Estimated by a model fitted to DFT

Task: estimate the ML-predicted r²SCAN+rVV10 result for Im-3m Ta (110) on top of I4/mmm MoSi2 (101).
Answer: ideal work of separation 4.56 J/m2

Task: estimate the ML-predicted r²SCAN+rVV10 result for Fm-3m Al (100) on top of C2/m MgMoO4 (110) (remark: this method failed a lab check: work of separation).
Answer: ideal work of separation 0.36 J/m2

Task: estimate the ML-predicted r²SCAN+rVV10 result for P63/mmc PtSn (10-11) on top of Pm-3m ThTe (110).
Answer: ideal work of separation 2.58 J/m2

Q: What does ML-predicted r²SCAN+rVV10 give for Fddd TiGe2(010) on Fd-3m C(111) (remark: this method failed a lab check: work of separation)?
A: The ideal work of separation is 4.54 J/m2.